{"compound": "PdSe", "space_group": "P42/mbc", "system": "Te on Se's site", "method": "ML-r2SCAN with HSE06 band edges", "remark": "further charges may be stable", "(+1/0) CTL above the VBM [eV]": 0.37}